## BaTi4O9 (space group Pmmn), Ge on O's site, in the growth that favours it most
ML-r²SCAN with HSE06 band edges results
remark: further charges may be stable
formation energy at the VBM for charge state +2: -3.8 eV

## BaScLiTeS2 (space group R3m)
ML-r²SCAN+rVV10 results
D$_{calc}$: 4.2 g/cm³